Estimated by a model fitted to DFT

[ML-predicted HSE06] InGaZnO4 (space group P2/m), I on O's site next to interstitial Li, an ordered alloy (remark: shallow levels aren't counted): charge-state transition level (3+/2+) referenced to the VBM = 0.05 eV
[ML-predicted HSE06] 2H-MoS2 (space group P63/mmc), Cu–O complex (Cu_i–O_S): E_bind (positive if bound) for neutral defects = 0.23 eV
[ML-HSE06] 4H-SiC (space group P63mc), S–Ga complex (S_Si–Ga_Si): E_bind (positive if bound) for neutral defects = 2.74 eV
[surrogate HSE06] hexagonal La2O3 (space group P-3m1), Be on La's site next to P on O's site: E_bind (positive if bound) for neutral defects = 3.26 eV
[ML-estimated HSE06] Si, Zn–Pd complex (Zn_Si–Pd_Si): E_bind (positive if bound) for neutral defects = 1.97 eV
[ML-HSE06] 2H-WSe2, K–Sb complex (K_i–Sb_W): E_bind (positive if bound) for Sb_W[-] + K_i[+] → (Sb_W–K_i)[0] = 0.41 eV
[ML-r2SCAN] rhombohedral YOF (space group R-3m), interstitial Be (Be_i) diffusion, charge state +2: migration barrier = 1.11 eV
[ML-estimated HSE06] Ge, O–S complex (O_i–S_Ge): E_bind (positive if bound) for neutral defects = 0.62 eV
[estimated HSE06] cubic In2O3, Na–Sc complex (Na_i–Sc_In): E_bind (positive if bound) for Sc_In[0] + Na_i[+] → (Sc_In–Na_i)[+] = 0.12 eV
[estimated HSE06] HfZrO4 (space group Pc), In on Zr's site next to W on Hf's site, an ordered alloy: E_bind (positive if bound) for In_Zr[-] + W_Hf[+] → (In_Zr–W_Hf)[0] = 0.31 eV
[ML-predicted HSE06] rhombohedral AlLaO3 (space group R-3c), vacancy–Sn complex (Va_Al–Sn_La): E_bind (positive if bound) for Sn_La[+] + Va_Al[+] → (Sn_La–Va_Al)[2+] = 0.53 eV
[estimated HSE06] C-type Sc2O3, N–Be complex (N_O–Be_Sc) (remark: shallow levels aren't counted): charge-state transition level (+/0) referenced to the VBM = 2.49 eV
[ML-predicted HSE06] monoclinic HfO2 (space group P21/c), In–Ag complex (In_Hf–Ag_Hf): E_bind (positive if bound) for Ag_Hf[-] + In_Hf[-] → (Ag_Hf–In_Hf)[2-] = 0.2 eV
[estimated HSE06] AlN, Ni–W complex (Ni_i–W_Al): E_bind (positive if bound) for W_Al[2-] + Ni_i[0] → (W_Al–Ni_i)[2-] = 1.18 eV
[ML-HSE06] alpha-Al2O3 (space group R-3c), Mo–C complex (Mo_Al–C_Al): E_bind (positive if bound) for C_Al[-] + Mo_Al[0] → (C_Al–Mo_Al)[-] = 1.64 eV
[estimated HSE06] monoclinic ZrO2 (space group P21/c), Al on Zr's site next to interstitial Cr: E_bind (positive if bound) for E_F = E_v + E_g/2 = 1.36 eV
[ML-HSE06] zinc blende BAs, As–Al complex (As_B–Al_B) (remark: shallow levels aren't counted): charge-state transition level (+/0) referenced to the VBM = 1.24 eV
[ML-HSE06] wurtzite ZnO (space group P63mc), Hf on Zn's site next to interstitial Cr: E_bind (positive if bound) for Hf_Zn[2+] + Cr_i[2+] → (Hf_Zn–Cr_i)[4+] = -1.69 eV
[surrogate r2SCAN] tetragonal SnO (space group P4/nmm), interstitial Mo (Mo_i) diffusion, charge state +1: migration barrier = 0.99 eV
[estimated HSE06] BN (space group F-43m), Y on B's site next to interstitial Fe: E_bind (positive if bound) for Y_B[0] + Fe_i[-] → (Y_B–Fe_i)[-] = 1.12 eV
[ML-HSE06] zinc blende SiGe, Be–Ni complex (Be_i–Ni_Si), an ordered alloy: E_bind (positive if bound) for neutral defects = 1.18 eV
[ML-HSE06] alpha-quartz SiO2, vacancy–Ca complex (Va_Si–Ca_Si) (remark: shallow levels aren't counted): charge-state transition level (+/0) under the CBM = 6.57 eV
[surrogate HSE06] zinc-blende GaAs (space group F-43m), Ga on As's site next to Zr on Ga's site: E_bind (positive if bound) for Ga_As[0] + Zr_Ga[+] → (Ga_As–Zr_Ga)[+] = 0.37 eV
[estimated HSE06] CuAu-I ordered GaInAs2 (space group P-4m2), Na–P complex (Na_i–P_In), an ordered alloy: E_bind (positive if bound) for P_In[0] + Na_i[+] → (P_In–Na_i)[+] = 0.35 eV